Machine-learning estimates, not calculations

formula  functional  remark  work of separation [J/m²]
TiW(110) [bcc (110)] with an Ir3Ge7(110) overlayer  ML-predicted r²SCAN+rVV10  -  3.91
zinc silicon nitride (010) with a PdCu3(100) overlayer  ML-predicted r²SCAN+rVV10  this method failed a lab check: work of separation  2.2
AgMg(110) in contact with iridium oxide (101)  ML-predicted r²SCAN+rVV10  this method has passed no lab check, and failed one on pairs that react  2.77
cesium lead fluoride (100) with a Zr2Se(010) overlayer  ML-predicted r²SCAN+rVV10  this method failed a lab check: work of separation  1.1
I-43d Cu15Si4(110) on Fm-3m Co(110)  ML-predicted r²SCAN+rVV10  -  4
AgMg(110) in contact with Sr-terminated strontium hafnate (101)  ML-predicted r²SCAN+rVV10  this method failed a lab check: a work of adhesion's change between two substrates  0.74
I4/mmm NbPd3(001) on R-3 YI3(0001)  ML-predicted r²SCAN+rVV10  this method failed a lab check: work of separation  0.65
Sr3P4(010) with a Sr3As4(010) overlayer  ML-predicted r²SCAN+rVV10  -  1.22
I4/mcm Ni2B(101) on Pmn21 Ag3PS4(010)  ML-predicted r²SCAN+rVV10  this method failed a lab check: work of separation  1.71
yttrium disilicate (110) with a platinum monogermanide (001) overlayer  ML-predicted r²SCAN+rVV10  this method failed a lab check: work of separation  0.83
R-3m RbHoS2(0001) on P-3m1 La2O3(0001)  ML-predicted r²SCAN+rVV10  -  0.22
magnesium oxide (100) with an indium(110) overlayer  ML-predicted r²SCAN+rVV10  this method failed a lab check: work of separation  0.41
Hf3Si2(111) with a TbMg(110) overlayer  ML-predicted r²SCAN+rVV10  -  2.28
Fm-3m InTe(100) on Pnnm PtGe2(101)  ML-predicted r²SCAN+rVV10  -  1.43
magnesium germanide (111) with a Nb2B3(010) overlayer  ML-predicted r²SCAN+rVV10  this method failed a lab check: work of separation  2.1
rubidium hexachlorostannate (110) with a trinickel silicide (110) overlayer  ML-predicted r²SCAN+rVV10  this method failed a lab check: work of separation  1.26
yttrium orthovanadate (100) with a PtCoO2(01-12) overlayer  ML-predicted r²SCAN+rVV10  this method failed a lab check: work of separation  1.18
silicon(111) with a Nb2Se3(10-1) overlayer  ML-predicted r²SCAN+rVV10  this method failed a lab check: work of separation  1.18
F-43m InP(110) on F-43m BN(110)  ML-predicted r²SCAN+rVV10  -  0.28
TiPtGe(100) with a PdHg(101) overlayer  ML-predicted r²SCAN+rVV10  this method failed a lab check: work of separation  2.45
Pnma TiB(001) on F-43m GaSb(100)  ML-predicted r²SCAN+rVV10  this method failed a lab check: work of separation  2.8
niobium tetratelluride (100) with a tantalum disilicide (10-10) overlayer  ML-predicted r²SCAN+rVV10  -  1.54
titanium(10-11) with a Mo3B2(100) overlayer  ML-predicted r²SCAN+rVV10  -  5.6
boron phosphide (111)B with a strontium hydride (001) overlayer  ML-predicted r²SCAN+rVV10  -  1.15